Surrogate-model predictions

Task: estimate the ML-estimated r²SCAN+rVV10 result for I4/mcm Co2B(211) on P63/mmc Tl(10-10).
Answer: W$_{sep}$ 1.83 J/m²

Q: What does ML-estimated r²SCAN+rVV10 give for Zr$_{5}$Si$_{3}$(10$\bar{1}$0) [P6$_{3}$/mcm] grown on Ta$_{2}$GaC(0001) [P6$_{3}$/mmc]?
A: The W$_{sep}$ is 4.68 J/m².

Q: What does ML-estimated r²SCAN+rVV10 give for HfW$_{2}$(110) [Fd$\bar{3}$m] grown on TlBr(110) [Pm$\bar{3}$m] (remark: this method failed a lab check: work of separation)?
A: The W$_{sep}$ is 1.63 J/m².

Q: What does ML-estimated r²SCAN+rVV10 give for Sr(10$\bar{1}$1) [P6$_{3}$/mmc] grown on BeTe(110) [F$\bar{4}$3m] (remark: this method failed a lab check: work of separation)?
A: The W$_{sep}$ is 0.85 J/m².

Task: estimate the ML-estimated r²SCAN+rVV10 result for Rh(100) [Fm$\bar{3}$m] grown on NaCl(100) [Fm$\bar{3}$m] (remark: this method failed a lab check: work of separation).
Answer: W$_{sep}$ 0.63 J/m²

Task: estimate the ML-estimated r²SCAN+rVV10 result for R-3m Sr3V2O8(0001) on Fm-3m CdO(100).
Answer: W$_{sep}$ 0.67 J/m²

Q: What does ML-estimated r²SCAN+rVV10 give for the BaSO$_{4}$(100)–Cr(110) interface (remark: this method failed a lab check: a work of adhesion's change between two substrates)?
A: The W$_{sep}$ is 0.87 J/m².

Task: estimate the ML-estimated r²SCAN+rVV10 result for La$_{2}$O$_{3}$(0001) [P$\bar{3}$m1] grown on ZnS(0001)A [P6$_{3}$mc] [4H polytype].
Answer: W$_{sep}$ 0.4 J/m²

Task: estimate the ML-estimated r²SCAN+rVV10 result for LaSe(100) [Fm$\bar{3}$m] grown on AlSb(100) [F$\bar{4}$3m] (remark: this method failed a lab check: work of separation).
Answer: W$_{sep}$ 1.32 J/m²

Q: What does ML-estimated r²SCAN+rVV10 give for Cmcm NiB(110) on P63/mmc Mg(10-11)?
A: The W$_{sep}$ is 2.96 J/m².

Task: estimate the ML-estimated r²SCAN+rVV10 result for Cu$_{2}$GeTe$_{3}$(121) [Imm2] grown on MgF$_{2}$(101) [P4$_{2}$/mnm] (remark: this method failed a lab check: work of separation).
Answer: W$_{sep}$ 0.33 J/m²

Task: estimate the ML-estimated r²SCAN+rVV10 result for Pm-3m LaSn3(111) on Fm-3m SrTe(100) (remark: this method failed a lab check: work of separation).
Answer: W$_{sep}$ 0.52 J/m²